Estimates, from a fitted model

For each compound: ML-estimated coefficient of linear thermal expansion [10⁻⁶/K]; ML-estimated heat of formation [eV atom⁻¹]; ML-estimated highest phonon frequency [cm^-1]; ML-estimated Debye temperature [K]; ML-estimated atomic volume [Å³]
Ca3.31Eu0.69In3Ge4, 17.6, -0.58, 252, 235, 25.1
Ag11Li4Sb5, 23.5, -0.21, 251, 173, 19.10
NaCsP2O6, 24.5, -2.6, 1229, 311, 15.98
O0.1C0.9, 10.1, -0.08, 1880, 720, 9.64
YMnSe2S6Cl [P-1], 15.3, -0.8, 471, 220, 24.5
LuNa3O3 [P63/m], 19.0, -2.4, 563, 407, 14.33
Br2O15Se4, 30.8, -0.44, 939, 233, 15.44
Ta3O4 [Pm-3n], 5.9, -2.5, 679, 425, 11.67